Q: What does ML-r²SCAN give for NbWNi6 (space group P4/mmm)?
A: The bulk modulus is 248 GPa.

Q: What does ML-r2SCAN+rVV10 with HSE06 band edges give for the Cr(110)–Y2SiO5(−111) (X2 oxyorthosilicate type) interface?
A: The electron barrier is 2.4 eV.

Q: What does ML-TASK give for Sr3ZrSe5 (space group Fmmm)?
A: The predicted band gap is 1.7 eV.

Q: What does ML-r2SCAN on a learned potential's paths give for Ca vacancy hopping in ordered Ca0.875Sr0.125ZrO3 (space group I4/mmm) (ion charge: 2, path: the easiest)?
A: The migration barrier is 2.0 eV.